Neural-network predictions for possibly hypothetical materials.

Within ML-r2SCAN+rVV10 with HSE06 band edges, Re(0001) deposited on LiAlO2(100) (γ-LiAlO2 structure) is found to have a Schottky barrier to the conduction band of 2.4 eV. Al(001) on La2SiO5(100) (X1 oxyorthosilicate structure) was studied in ML-r2SCAN+rVV10 with HSE06 band edges, where its Schottky barrier to the conduction band equals 2.0 eV. Rh(001) deposited on Ca-terminated CaTiO3(010) (orthorhombic perovskite structure) was studied in ML-r2SCAN+rVV10 with HSE06 band edges, where its Schottky barrier to the conduction band equals 1.2 eV. Within ML-r2SCAN+rVV10 with HSE06 band edges, Rh(111) on Al2O3(01−12) (corundum structure) is found to have a Schottky barrier to the conduction band of 4.5 eV. Within ML-r2SCAN+rVV10 with HSE06 band edges, TiN(001) deposited on BaF2(111) (fluorite structure) is found to have a Schottky barrier to the conduction band of 1.7 eV. Within ML-r2SCAN+rVV10 with HSE06 band edges, Pt(001) on Mg-ended KMgF3(001) (cubic perovskite structure) is found to have a Schottky barrier to the conduction band of 5.6 eV. Within ML-r2SCAN+rVV10 with HSE06 band edges, Zr(0001) deposited on MgGa2O4(001) (spinel structure) is found to have a Schottky barrier to the conduction band of 0.7 eV. Pb(111) deposited on LaAlO3(10−14) (rhombohedral perovskite structure) was studied in ML-r2SCAN+rVV10 with HSE06 band edges, where its Schottky barrier to the conduction band equals 1.4 eV. Within ML-r2SCAN+rVV10 with HSE06 band edges, Pb(001) on SnO2(110) (rutile structure) is found to have a Schottky barrier to the conduction band of -0.5 eV. Within ML-r2SCAN+rVV10 with HSE06 band edges, Co(0001) deposited on Li3PO4(110) (lithiophosphate structure) is found to have a Schottky barrier to the conduction band of 4.7 eV. NiAl(110) on B2O3(01−11) (trigonal boria structure) was studied in ML-r2SCAN+rVV10 with HSE06 band edges, where its Schottky barrier to the conduction band equals 3.3 eV. Pb(111) deposited on LiF(001) (rock salt structure) was studied in ML-r2SCAN+rVV10 with HSE06 band edges, where its Schottky barrier to the conduction band equals 6.0 eV. Ni(001) deposited on CdF2(110) (fluorite structure) was studied in ML-r2SCAN+rVV10 with HSE06 band edges, where its Schottky barrier to the conduction band equals 0.5 eV. Within ML-r2SCAN+rVV10 with HSE06 band edges, Ru(0001) deposited on NaF(001) (rock salt structure) is found to have a Schottky barrier to the conduction band of 4.3 eV. CuAu(101) deposited on Al-terminated LiAlO2(101) (γ-LiAlO2 structure) was studied in ML-r2SCAN+rVV10 with HSE06 band edges, where its Schottky barrier to the conduction band equals 3.5 eV. Within ML-r2SCAN+rVV10 with HSE06 band edges, Ag(001) on MgF2(101) (rutile structure) is found to have a Schottky barrier to the conduction band of 2.9 eV. Zn(0001) on KBr(110) (rock salt structure) was studied in ML-r2SCAN+rVV10 with HSE06 band edges, where its Schottky barrier to the conduction band equals 2.5 eV. Within ML-r2SCAN+rVV10 with HSE06 band edges, Ca(001) deposited on Li2O(111) (antifluorite structure) is found to have a Schottky barrier to the conduction band of 3.3 eV. Ba(110) deposited on Pb-terminated PbTiO3(100) (tetragonal perovskite structure) was studied in ML-r2SCAN+rVV10 with HSE06 band edges, where its Schottky barrier to the conduction band equals 0.4 eV. Pd(111) on WO3(010) (monoclinic tungsten trioxide structure) was studied in ML-r2SCAN+rVV10 with HSE06 band edges, where its Schottky barrier to the conduction band equals 0.1 eV. CuAu(101) deposited on Ca-terminated CaZrO3(010) (orthorhombic perovskite structure) was studied in ML-r2SCAN+rVV10 with HSE06 band edges, where its Schottky barrier to the conduction band equals 2.5 eV. TiN(001) deposited on SnO2-terminated BaSnO3(001) (cubic perovskite structure) was studied in ML-r2SCAN+rVV10 with HSE06 band edges, where its Schottky barrier to the conduction band equals -0.7 eV. Within ML-r2SCAN+rVV10 with HSE06 band edges, Pd(001) deposited on SnO(001) (litharge structure) is found to have a Schottky barrier to the conduction band of 0.0 eV. Within ML-r2SCAN+rVV10 with HSE06 band edges, Ru(0001) deposited on GaPO4(01−12) (berlinite structure) is found to have a Schottky barrier to the conduction band of 2.6 eV.